(201̄)-oriented monoclinic MgPdAu₄ surface (space group C2/m, #12)
functional: ML-r2SCAN meta-GGA
work function Φ: 4.8 eV

(0001)-oriented rhombohedral Mg₂GaAg₃Pt₆ surface (space group R3̄m, #166)
functional: ML-r2SCAN meta-GGA
work function Φ: 4.5 eV

(130)-oriented orthorhombic Hf₄AlN₂ surface (space group Cmcm, #63)
functional: ML-r2SCAN meta-GGA
work function Φ: 3.8 eV

(0001)-oriented hexagonal CsU₂S₃ surface (space group P6₃/mmc, #194)
functional: ML-r2SCAN meta-GGA
work function Φ: 1.7 eV